Sn₄Be₄Na₄O₁₃ (Cmc2₁), Cl substitutional on O, at the chemical potential limit most favorable to the defect by ML-r2SCAN with HSE06 band edges (remark: further charges may be stable) => formation energy with the Fermi level at midgap 1.7 eV
CaBaO₂ (Pnma) by ML-DFT (r2SCAN) => formation energy from the elements -2.9 eV per atom
S₈₆Si₁₄ glass by ML-hybrid DFT (HSE06) (remark: a learned potential made the glass) => predicted Eg (without band tails) 3.4 eV
amorphous Zr41C29Hf23Si7 oxide by ML-DFT (r2SCAN) (remark: a learned potential made the glass) => static relative permittivity 15
CaLaAlHfO6 (P21) by ML-DFT (r2SCAN) => predicted VBM–CBM gap 5.2 eV
PdSe (palladium(II) selenide) (P4₂/mmc), (1 0 1) surface, from the bulk band edges by ML-hybrid DFT (HSE06) => E_vac − E_VBM 6.1 eV
Ge₈S₉Se₅₈Te₂₅ glass by ML-hybrid DFT (HSE06) (remark: a learned potential made the glass) => predicted Eg (without band tails) 1.8 eV
AlVO₂ (R3̄m), missing O atom by ML-DD-RSH-CAM (remark: further charges may be stable) => (+/0) donor level above the valence band 0.9 eV